Machine-learning estimates, not calculations

{"formula": "cubic BN", "case": "interstitial Al atom [-1]", "xc": "estimated HSE06", "long-range migration barrier [eV]": 2.65}
{"formula": "TiO2", "sg": "I41/amd", "case": "-1 state of interstitial I atoms, anatase", "xc": "ML-predicted HSE06", "rate-limiting migration barrier [eV]": 0.93}
{"formula": "GaN", "sg": "P63mc", "case": "O migration by the interstitial mechanism, wurtzite, charge -2", "xc": "ML-estimated r2SCAN", "energy barrier for diffusion (excluding formation) [eV]": 1.65}
{"formula": "Y3Al5O12", "sg": "Ia-3d", "case": "vanadium migration by the interstitial mechanism, garnet, charge 0", "xc": "ML-HSE06", "migration barrier [eV]": 0.9}
{"formula": "C", "sg": "Fd-3m", "case": "Al migration by the interstitial mechanism, diamond-cubic, charge 0", "xc": "estimated HSE06", "migration enthalpy [eV]": 1.53}
{"formula": "bixbyite Y2O3", "case": "+1 state of Na atom at an interstitial site", "xc": "ML-estimated r2SCAN", "migration barrier [eV]": 1.35}
{"formula": "SrTiO3", "sg": "I4/mcm", "case": "migration of interstitial arsenic, tetragonal, charge +5", "xc": "ML-estimated HSE06", "kinetic barrier to long-range diffusion [eV]": 1.88}
{"formula": "rhombohedral LaAlO3", "case": "interstitial S with charge -2", "xc": "ML-HSE06", "migration barrier [eV]": 1.23}
{"formula": "fcc Al", "case": "vacancy-assisted Ga on Al sites (with V_Al)", "xc": "ML-predicted r2SCAN", "rate-limiting migration barrier [eV]": 0.81}
{"formula": "NiSi2", "sg": "Fm-3m", "case": "F in interstitial configuration, fluorite-type", "xc": "surrogate r2SCAN", "hopping barrier for long-range diffusion [eV]": 0.72}
{"formula": "HfZrO4", "sg": "Pc", "case": "Ta migration by the interstitial mechanism, ordered ferroelectric, charge +3", "xc": "estimated r2SCAN", "rate-limiting migration barrier [eV]": 2.3}
{"formula": "HfO2", "sg": "P21/c", "case": "interstitial cobalt diffusion, monoclinic, charge +1", "xc": "surrogate r2SCAN", "rate-limiting migration barrier [eV]": 2.97}